Estimates from a network trained on simulations for possibly hypothetical materials.

compound & symmetry & theory & result \\
\hline
Co7Hf7InSb8 & R3, rhombohedral & ML-r2SCAN & vibrational free energy at 200 K 8.0 meV atom⁻¹ \\
Rh4Sn3Bi & Pm & ML-r2SCAN & mean atomic volume 19.2 Å3/atom \\
AuMgAl4Zn2 & R-3m & ML-r2SCAN & volume-normalized absorption cross section of a small nanosphere in water (400–700 nm) 8.73 μm²/μm³ \\
OYPtGa & Amm2 & ML-r2SCAN & volume-normalized absorption cross section of a small nanosphere in water (400–700 nm) 20.5 μm²/μm³ \\